Estimated by a model fitted to DFT

Hf₂Si(101)/RbTbSe₂(10-11) junction / ML-r2SCAN+rVV10 (remark: this method failed a lab check: work of separation) / work of separation: 1.05 J/m²
Fd-3m ScNi2(111) on Pmmn RuB2(100) / ML-r2SCAN+rVV10 / work of separation: 4.73 J/m²
CuAl(11-2)/Tl(10-11) junction / ML-r2SCAN+rVV10 / work of separation: 1.34 J/m²
I41md NbP(001) on P6222 NbSi2(0001) / ML-r2SCAN+rVV10 / work of separation: 4.69 J/m²